Estimates, from a fitted model

Columns: ML-estimated Poisson coefficient; ML-estimated total thermal conductivity [W m⁻¹ K⁻¹]
Ti3Cr4CdSb2Pt2 = 0.29, 2.8
P4Cl2O5 = 0.25, 2.8
Y3ZrN5 = 0.25, 3.8
La0.75Pr1.25Te4O11 = 0.27, 1.1
Y2Sr2SiO7 = 0.27, 2.2
Ho1.9Lu0.1InNi1.78 = 0.30, 19
Dy0.08Hf0.92 (space group P63/mmc) = 0.28, 17
La2YTaO7 = 0.26, 1.2
O0.8N0.2Ag = 0.40, 1.0
C16F10CoS12 = 0.30, 2.2
La0.6Ce0.4Co2P2 = 0.25, 4.5
LaInNi4 = 0.34, 15
NbReMo = 0.31, 43
Mg0.96Mn0.04O2H2 = 0.17, 13